# Output of a DFT surrogate for possibly hypothetical materials

Formula, Space group, Method, Predicted E_g [eV]
Ba₃SiTi₂O₉, P-3m1, ML-GW (G₀W₀@r2SCAN), 3.83
ordered In₀.₂₅Ga₀.₇₅Te, P2₁/c, ML-DFT-HSE06, 1.49
BaCoAgSb₂, P4/nmm, ML-DFT-HSE06, 0.00
BiNbO4, I41/acd, ML-GW (G₀W₀@r2SCAN), 4.33
Ag4Ta7NbF48, P1, ML-DD-r2SCANH with spin-orbit coupling, 5.62
Ga₃Ag₃SnGe₂O₁₂, P-3, ML-DFT-HSE06, 2.33
BaC2O2N2H6I2, P-1, ML-DD-r2SCANH with spin-orbit coupling, 6.15
Sr₃In₄Ni₄Ir₂, R-3m, ML-DFT-HSE06, 0.00
CsCrSe2, R3m, ML-DFT-HSE06, 1.67
C₁₈H₆F₁₈N₂, P-1, ML-DFT-HSE06, 4.23
Na₂MgSnS₄, I-42m, ML-GW (G₀W₀@r2SCAN), 4.14
FeGeSi₃₀, P1, ML-G0W0 with spin-orbit coupling, 0.83
CsReF₈, P4/nmm, ML-DFT-HSE06, 3.56
C₁₇H₂₁BrSe, P2₁, ML-DFT-HSE06, 4.23
CdBeS2, Pna21, ML-DD-RSH-CAM with spin-orbit coupling, 4.21
TiCo₃WO₉, I4₁22, ML-GW (G₀W₀@r2SCAN), 1.02